Within ML-HSE06, C9H5N3Br [P-1] is found to have an estimated Eg (direct) of 3.37 eV.
Nd6UO12 [R-3] (at 300 K) was studied in ML-r2SCAN, where its κL equals 5.1 W m⁻¹ K⁻¹.
Within ML-r2SCAN, KWO2F3(001) [Imma] is found to have an offset of occupied surface levels above the VB edge of 0.175 eV.
Within ML-r2SCAN, La4NbS2NO5 [R-3m] is found to have a hole DOS effective mass of 4.6 mₑ.